Predictions of a model fitted to DFT for possibly hypothetical materials

BaLa on amorphous HfO2 / ML-r2SCAN (remark: a learned potential made the glass; this method failed a lab check) / effective work function: 3.24 eV
a-HfO₂ with a crystalline Fe overlayer / ML-r2SCAN (remark: a learned potential made the glass; this method failed a lab check) / effective work function: 4.32 eV
a-Al₂O₃ with an IrSi₃ overlayer, with 4.5 O/nm² at the interface / ML-r2SCAN (remark: a learned potential made the glass; this method failed a lab check) / effective work function: 4.23 eV
crystalline Pd3Zr on amorphous HfSiO4 with 2 O/nm² between them / ML-r2SCAN (remark: a learned potential made the glass; this method failed a lab check) / effective work function: 4.63 eV